compound & space group & method & lowest plasmon [eV] \\
\hline
Ca$_3$Zn$_4$Ga$_4$ & Immm & ML-r²SCAN & 13 \\
Ba$_2$B$_2$Ir$_3$Pd$_2$Rh$_3$ & R3m & ML-r²SCAN & 12 \\
Ba$_2$IrCuAl$_4$ & Amm2 & ML-r²SCAN & 11 \\
Sr$_2$Cu$_3$AlSi$_4$ & P$\bar{4}$m2 & ML-r²SCAN & 15 \\
Sc2Sn2Ir3 & R-3m & ML-r²SCAN & 15 \\
Sc$_4$InZn$_3$ & R$\bar{3}$m & ML-r²SCAN & 13 \\
Ca$_8$P$_2$N$_3$ & C2/m & ML-r²SCAN+rVV10 & 4 \\
Y$_2$Nb$_2$Ga$_8$PdAu$_{10}$ & Immm & ML-r²SCAN & 13 \\
Sc3Ga5Ge5Se2 & Cmcm & ML-r²SCAN & 16 \\
La$_2$CuSn$_3$ & Cm & ML-r²SCAN & 13 \\
CsTi2S2 & I4/mmm & ML-r²SCAN & 9 \\
Ca2Ti2MoIr4Pd4 & P-3m1 & ML-r²SCAN & 11 \\
YMg4Si2 & P42/mnm & ML-r²SCAN & 14 \\
Cr$_3$Bi$_2$ & Pnma & ML-r²SCAN & 16 \\
BaMnAgP & P4/nmm & ML-r²SCAN & 11 \\
Ta$_4$VB$_2$Ir$_2$ & Pm$\bar{3}$n & ML-r²SCAN & 21 \\
Zr$_2$Rh$_5$GaB$_2$ & P4/mbm & ML-r²SCAN & 16 \\
Ca$_2$Pd$_3$Zn & R$\bar{3}$m & ML-r²SCAN & 9 \\
CsCl-type DyMg & - & ML-r²SCAN & 11 \\
EuZn$_2$Ge$_2$ & P4/nmm & ML-r²SCAN & 14 \\
Zr$_6$Zn$_4$Te$_2$As$_3$ & Cc & ML-r²SCAN & 18 \\
Ca2Pd2As & Immm & ML-r²SCAN & 12 \\
CoPd2Ga8 & C2/m & ML-r²SCAN & 15 \\
ZrIrAl$_5$ & P4/mmm & ML-r²SCAN & 17 \\